Values estimated by a neural network for possibly hypothetical materials:

[ML-DFT (r2SCAN)] ZrTi10Si2 (Immm): lowest plasma frequency ω_p = 1.52 eV
[ML-DFT (r2SCAN)] Si₄Sr₅Ca₄ (I4/m): lowest plasma frequency ω_p = 0.65 eV
[ML-DFT (r2SCAN)] TiZrGe (P4/nmm): lowest plasma frequency ω_p = 2.45 eV
[ML-DFT (r2SCAN)] Rh₄Sc₃Y (R-3m): lowest plasma frequency ω_p = 4.66 eV
[ML-DFT (r2SCAN)] Sc2AgTe (P4/nmm): lowest plasma frequency ω_p = 1.63 eV
[ML-r2SCAN+rVV10] CuGa₂In₆Te₂S₅ (R3m): lowest plasma frequency ω_p = 1.07 eV
[ML-DFT (r2SCAN)] W₉Ag₅Cu₁₄ (R3m): lowest plasma frequency ω_p = 2.57 eV
[ML-DFT (r2SCAN)] Ce₈Co₉P₄Rh₃ (R-3m): lowest plasma frequency ω_p = 0.97 eV
[ML-DFT (r2SCAN)] Pd₆YMg (P4/mmm): lowest plasma frequency ω_p = 4.15 eV
[ML-DFT (r2SCAN)] Al₅Pd₂Y (Immm): lowest plasma frequency ω_p = 4.71 eV
[ML-r2SCAN+rVV10] AsSn₄TeS₂ (P2/m): lowest plasma frequency ω_p = 3.76 eV
[ML-DFT (r2SCAN)] MoTa₂B (P4/mmm): lowest plasma frequency ω_p = 4.72 eV
[ML-DFT (r2SCAN)] Ni₂ZrLa₂ (Immm): lowest plasma frequency ω_p = 2.98 eV
[ML-DFT (r2SCAN)] Y₃C₂Zn (P6₃/mmc): lowest plasma frequency ω_p = 1.05 eV
[ML-DFT (r2SCAN)] PCu₂Au (Pmmn): lowest plasma frequency ω_p = 3.46 eV
[ML-DFT (r2SCAN)] Al₄Mg₇Sr₃ (C2/m): lowest plasma frequency ω_p = 2.86 eV
[ML-DFT (r2SCAN)] Ag₃ZrHf (P4/nmm): lowest plasma frequency ω_p = 1.95 eV
[ML-DFT (r2SCAN)] Zr4Fe5Al (P4/mmm): lowest plasma frequency ω_p = 1.53 eV
[ML-DFT (r2SCAN)] Pt₂SrGe₂ (I4/mmm): lowest plasma frequency ω_p = 4.62 eV
[ML-r2SCAN+rVV10] CoIn₄TaTe₄ (P2/c): lowest plasma frequency ω_p = 0.68 eV
[ML-DFT (r2SCAN)] ZnNi₄Sr₂As₃ (P-4m2): lowest plasma frequency ω_p = 3.13 eV
[ML-DFT (r2SCAN)] Hf₂Fe₃GeAu₆ (P6₃/m): lowest plasma frequency ω_p = 2.34 eV
[ML-DFT (r2SCAN)] Mg₈SrBa₃ (R3m): lowest plasma frequency ω_p = 2.88 eV
[ML-DFT (r2SCAN)] GaOs₃Hf₄ (I4/mmm): lowest plasma frequency ω_p = 2.84 eV
[ML-DFT (r2SCAN)] In₂Ni₉Fe (P4/mmm): lowest plasma frequency ω_p = 4.01 eV
[ML-DFT (r2SCAN)] Sc₂La₄O (I4/mmm): lowest plasma frequency ω_p = 2.55 eV
[ML-DFT (r2SCAN)] AgWIr2 (Pmm2): lowest plasma frequency ω_p = 3.94 eV
[ML-DFT (r2SCAN)] Ba2Fe5GaSi2 (P4/mbm): lowest plasma frequency ω_p = 1.66 eV
[ML-DFT (r2SCAN)] Ni₅NbTi₄ (P4/mmm): lowest plasma frequency ω_p = 2.99 eV
[ML-DFT (r2SCAN)] RhV₄Si₃ (I4/mcm): lowest plasma frequency ω_p = 1.64 eV
[ML-DFT (r2SCAN)] ZnZrHf₆N₄ (R-3m): lowest plasma frequency ω_p = 2.45 eV
[ML-DFT (r2SCAN)] FeCo5Cu2 (Pbam): lowest plasma frequency ω_p = 5.78 eV